Machine-learning estimates, not calculations

compound  space group  case  functional  remark  result
zincblende aluminium arsenide  -  Ni–vacancy complex (Ni_Al–V_As)  estimated DFT-HSE06  shallow levels aren't counted  acceptor ionization energy (0/−) 1.59 eV
cubic diamond (carbon)  -  Li–Na complex (Liᵢ–Naᵢ)  surrogate DFT-HSE06  -  pair binding energy ((Liᵢ–Naᵢ)⁺ formed from Liᵢ⁰ + Naᵢ⁺, positive means attraction) 1.04 eV
hafnon (hafnium(IV) silicate)  -  Cd–Fe complex (Cd_Hf–Fe_Si)  ML-DFT-HSE06  -  pair binding energy ((Cd_Hf–Fe_Si)²⁻ formed from Cd_Hf²⁻ + Fe_Si⁰, positive means attraction) 0.47 eV
monoclinic HfO2  P21/c  Lu on Hf's site next to N on O's site  ML-DFT-HSE06  shallow levels aren't counted  E(5+/4+) - E_VBM 0.33 eV
HfZrO4  Pc  B on Hf's site next to W on Zr's site, an ordered alloy  ML-DFT-HSE06  -  pair binding energy (neutral defects, positive means attraction) 3.02 eV
zincblende cadmium(II) telluride  F4̄3m, cubic  Re–Be complex (Re_Cd–Beᵢ)  ML-estimated DFT-HSE06  shallow levels aren't counted  E(3+/2+) - E_VBM 0.42 eV
diamond cubic Si  Fd-3m  vacancy of Si next to interstitial C  ML-predicted DFT-HSE06  -  pair binding energy ((V_Si–Cᵢ)⁰ formed from V_Si⁰ + Cᵢ⁰, positive means attraction) 3.23 eV
alpha-aluminum(III) oxide  R3̄c, rhombohedral  Cd–Zn complex (Cd_Al–Zn_Al)  ML-predicted DFT-HSE06  shallow levels aren't counted  E(−/2−) - E_VBM 1.75 eV